# Predictions of a model fitted to DFT for materials that may not exist (not first-principles results)

rubidium chromium telluride (Rb2CrTe4) (Pnma) by ML-r²SCAN => mh 0.77 m_e
LiCuRhF6 (C2/c) by ML-r²SCAN+U => mh 10.3 m_e
K5Mo3P4O19 (P21/m) by ML-r²SCAN+U => mh 9.3 m_e
NiMnTeO6 (P42nm) by ML-r²SCAN+U => mh 3.4 m_e
Sr16TiGe15O48 (Fm-3m), carriers: holes by ML-HSE06 with spin-orbit coupling where it matters, averaged at 300 K, over all directions => direction-averaged hole mass from HSE06 1.65 m_e
potassium lithium thorium bromide (KLiThBr6) (P-31c) by ML-r²SCAN+rVV10 => mh 10.1 m_e
magnesium metaborate (R-3) by ML-r²SCAN => mh 5.8 m_e
Sc2H20C15N2 (P-1) by ML-r²SCAN+rVV10 => mh 5.5 m_e